Output of a DFT surrogate for known or invented materials

Compound, Symmetry, Method, Estimated E_g [eV]
YZr2N2, Immm, ML-r²SCAN, 0.00
RhCu8Ga4, I4/mmm, ML-r²SCAN, 0.00